Output of a DFT surrogate for possibly hypothetical materials (not calculations).

Pt(111) on top of MgTiO3(10−14) / ML-r2SCAN+rVV10 with HSE06 band edges / electron barrier 1.9 eV
a-SnZrWOxNy (Sn:Zr:W = 84:10:6, O:N = 81:19) / ML-r2SCAN with HSE06's shift (remark: a learned potential made the glass; this method failed a lab check) / predicted Tauc gap 2.5 eV
ML MoS2 contacted by Cu3Au(111) / ML-r2SCAN+rVV10 / unrelaxed work of separation 0.8 J/m²
NiNpI6 [P-31m] / ML-HSE06 / predicted band gap 2.0 eV